Q: What does ML-HSE06+SOC give for Si0.90625Sn0.09375/Si0.9375Ge0.0625 on Si0.25Ge0.75(001) (remark: this method failed a lab check)?
A: The valence band offset Ev(first layer) − Ev(second layer) is 0.07 eV.

Task: estimate the ML-r2SCAN+rVV10 result for a Cs2Ag2SrI3Br3(0 1 0) slab (P21/m, monoclinic).
Answer: IP 5.77 eV

Q: What does ML-DFT (r2SCAN) give for a Sc2Sn2O7(0 1 0) slab (P21/c, monoclinic)?
A: The specific surface energy is 1.01 J m-2.

Q: What does ML-hybrid DFT (HSE06) give for MgPbTeO6 (P42nm)?
A: The predicted band gap is 1.92 eV.

Task: estimate the ML-r2SCAN+rVV10 result for P42/mnm FeGa3(001) on Pnma CaZrO3(001) (remark: this method failed a lab check).
Answer: work of separation 1.33 J m-2

Task: estimate the ML-r2SCAN+rVV10 result for a Tl3CdCl5(1 1 0) slab (I4/mcm, tetragonal) (from the bulk band edges).
Answer: IP 6.33 eV

Q: What does ML-DFT (r2SCAN) give for a ZnS2O7(1 0 -1) slab (P21/c, monoclinic) (from the bulk band edges)?
A: The IP is 9.23 eV.

Task: estimate the ML-r2SCAN+rVV10 result for two-layer Cu3Se2O6Cl2 (remark: this method failed a lab check).
Answer: work of separation 0.270 J m-2